Rough figures, taken from calculations and perturbed at random.

With approximate hybrid DFT (HSE06), the trap level Et − Ev (1+/2+) for a vacancy–lithium defect pair (V_Be–Li_Be) in wurtzite BeO (P6₃mc) (remark: Li_Be–v_Be(+2) can rearrange into a lower defect; the host may rearrange around Li_Be–v_Be(+2); Li_Be–v_Be(+1) can rearrange into a lower defect; Li_Be–v_Be can rearrange into a lower defect) is about 0.3 eV.
For the trap level Et − Ev (3+/5+) for Mg on Hf's site next to N on O's site in monoclinic HfO2 (P21/c) (remark: the host may rearrange around Mg_Hf–N_O(+5); Mg_Hf–N_O(+5) may not be converged; Mg_Hf–N_O(+3) has rearranged away from the named sites), the approximate hybrid DFT (HSE06) value is 0.27 eV.
System: a niobium–indium defect pair (Nb_Hf–In_Hf) in m-HfO₂; functional: approximate PBE0; trap level Et − Ev (2−/1−): 5.2 eV.
For the trap level Et − Ev (1+/2+) for a silicon–copper defect pair (Si_Zn–Cu_Zn) in wurtzite ZnO (P6₃mc), the approximate hybrid DFT (HSE06) value is about 2.2 eV.
The entry for a scandium–fluorine defect pair (Sc_Mg–F_O) in rock-salt MgO records the approximate hybrid DFT (HSE06) trap level Et − Ev (1+/2+) as about 5.09 eV.
Approximate hybrid DFT (HSE06) predicts the trap level Et − Ev (1+/2+) for Ca on Al's site next to Zr on Al's site in alpha-Al2O3 (R-3c) to be 0.4 eV.
With approximate DFT (r2SCAN), the trap level Et − Ev (4+/5+) for a copper–nitrogen defect pair (Cuᵢ–N_O) in monoclinic HfO₂ (remark: N_O–Cu_i(+5) may not be converged) is -0.25 eV.
Within the approximate PBE0 approximation, the trap level Et − Ev (2−/1−) for a vacancy–magnesium defect pair (V_B–Mg_B) in h-BN (P6₃/mmc) (remark: Mg_B–v_B(-1) has rearranged away from the named sites; Mg_B–v_B(-2) may not be converged; Mg_B–v_B can rearrange into a lower defect) takes the value about 3.5 eV.
Result for a vacancy–calcium defect pair (V_O–Ca_Y) in C-type Y₂O₃, approximate DFT (r2SCAN) level, trap level Et − Ev (1−/0): about 3.93 eV.
Result for Sc on Al's site in wurtzite AlN (P63mc) (remark: at or just beyond a band edge in HSE06), approximate PBE0 level, trap level Et − Ev (1−/0): about 6.20 eV.
The approximate hybrid DFT (HSE06) prediction for the trap level Et − Ev (2−/1−) of a silicon–hafnium defect pair (Si_Y–Hf_Y) in cubic Y₂O₃ (Ia3̄) is about 5.23 eV.
The approximate DFT (r2SCAN) number for the trap level Et − Ev (1−/0) of a nitrogen–magnesium defect pair (N_O–Mg_Sc) in cubic Sc₂O₃ (Ia3̄) is 1.21 eV.
In approximate PBE0, the trap level Et − Ev (0/1+) associated with a vacancy–nitrogen defect pair (V_O–N_O) in o-HfO₂ (Pca2₁) (remark: a level of N_O–v_O may be missing) is 4.29 eV.
Here the trap level Et − Ev (0/1+) for Be on Al's site next to S on N's site in wurtzite AlN (P63mc) is given by approximate DFT (r2SCAN) as -0.2 eV.
The approximate hybrid DFT (HSE06) number for the trap level Et − Ev (2−/0) of a strontium–germanium defect pair (Sr_Zr–Ge_Zr) in m-ZrO₂ (remark: the host may rearrange around Ge_Zr–Sr_Zr(0)) is 1.20 eV.
Result for an oxygen–lanthanum divacancy (V_O–V_La) in rhombohedral LaAlO₃ (R3̄c), approximate DFT (r2SCAN) level, trap level Et − Ev (1+/2+): about -0.3 eV.
With approximate DFT (r2SCAN), the trap level Et − Ev (2+/3+) for an arsenic–arsenic defect pair (As_B–As_B) in cubic BAs is about 0.07 eV.
For the trap level Et − Ev (1−/0) of a magnesium–gallium defect pair (Mg_Zr–Ga_Zr) in monoclinic ZrO₂ (remark: the host may rearrange around Ga_Zr–Mg_Zr(0); the host may rearrange around Ga_Zr–Mg_Zr(-1)), approximate hybrid DFT (HSE06) yields about 0.6 eV.
